# Estimates from a network trained on simulations for known or invented materials (not calculations)

ML-r2SCAN+rVV10 gives WSe<sub>2</sub> monolayer supported on RhTe<sub>2</sub> an unrelaxed work of separation W<sub>sep</sub> of 0.3 J/m². ML-r2SCAN+rVV10 predicts that α-In<sub>2</sub>Se<sub>3</sub> monolayer (octahedral In down) supported on NiSi<sub>2</sub>(111) has an unrelaxed work of separation W<sub>sep</sub> of 0.8 J/m². ML-r2SCAN+rVV10 predicts that MoSSe monolayer (S side down) supported on ZrC(100) has an unrelaxed work of separation W<sub>sep</sub> of 0.6 J/m². ML-r2SCAN+rVV10 predicts that α-In<sub>2</sub>Se<sub>3</sub> monolayer (tetrahedral In down) supported on ZrC(100) has an unrelaxed work of separation W<sub>sep</sub> of 0.4 J/m². ML-r2SCAN+rVV10 predicts that monolayer PtS2 on Fe(110) has an unrelaxed work of separation W<sub>sep</sub> of 2.0 J/m². ML-r2SCAN+rVV10 predicts that ZrSe<sub>3</sub> monolayer supported on Sb(01-12) has an unrelaxed work of separation W<sub>sep</sub> of 0.5 J/m². ML-r2SCAN+rVV10 predicts that PtTe<sub>2</sub> monolayer supported on Ni(111) has an unrelaxed work of separation W<sub>sep</sub> of 1.7 J/m². ML-r2SCAN+rVV10 gives WSi<sub>2</sub>N<sub>4</sub> monolayer supported on IrTe<sub>2</sub> an unrelaxed work of separation W<sub>sep</sub> of 0.3 J/m². ML-r2SCAN+rVV10 gives SnSe monolayer supported on PdTe<sub>2</sub> an unrelaxed work of separation W<sub>sep</sub> of 0.4 J/m². ML-r2SCAN+rVV10 gives GaS monolayer supported on Ag(100) an unrelaxed work of separation W<sub>sep</sub> of 0.5 J/m². ML-r2SCAN+rVV10 predicts that antimonene monolayer supported on Ta(111) has an unrelaxed work of separation W<sub>sep</sub> of 5.3 J/m². ML-r2SCAN+rVV10 predicts that arsenene monolayer supported on AuAl<sub>2</sub>(111) has an unrelaxed work of separation W<sub>sep</sub> of 0.8 J/m². ML-r2SCAN+rVV10 predicts that monolayer Bi2Se3 on Pb(100) has an unrelaxed work of separation W<sub>sep</sub> of 0.4 J/m². ML-r2SCAN+rVV10 predicts that PbI<sub>2</sub> monolayer supported on Sb(0001) has an unrelaxed work of separation W<sub>sep</sub> of 0.2 J/m². ML-r2SCAN+rVV10 gives MoSSe monolayer (Se side down) supported on Au(100) an unrelaxed work of separation W<sub>sep</sub> of 0.7 J/m². ML-r2SCAN+rVV10 predicts that WS<sub>2</sub> monolayer supported on NiTe<sub>2</sub> has an unrelaxed work of separation W<sub>sep</sub> of 0.3 J/m². ML-r2SCAN+rVV10 gives GeS monolayer supported on Pt(111) an unrelaxed work of separation W<sub>sep</sub> of 2.3 J/m². ML-r2SCAN+rVV10 gives WSi<sub>2</sub>N<sub>4</sub> monolayer supported on HfN(100) an unrelaxed work of separation W<sub>sep</sub> of 0.7 J/m². ML-r2SCAN+rVV10 predicts that SnO monolayer supported on Cu(100) has an unrelaxed work of separation W<sub>sep</sub> of 1.2 J/m². ML-r2SCAN+rVV10 predicts that monolayer BiOI on Ir(100) has an unrelaxed work of separation W<sub>sep</sub> of 1.0 J/m². ML-r2SCAN+rVV10 gives PtSe<sub>2</sub> monolayer supported on NbN(100) an unrelaxed work of separation W<sub>sep</sub> of 1.5 J/m². ML-r2SCAN+rVV10 predicts that monolayer ZrNCl on AuIn2(111) has an unrelaxed work of separation W<sub>sep</sub> of 0.3 J/m². ML-r2SCAN+rVV10 gives PbI<sub>2</sub> monolayer supported on NiTe<sub>2</sub> an unrelaxed work of separation W<sub>sep</sub> of 0.2 J/m². ML-r2SCAN+rVV10 predicts that monolayer ZrSe3 on TiTe2 has an unrelaxed work of separation W<sub>sep</sub> of 0.3 J/m².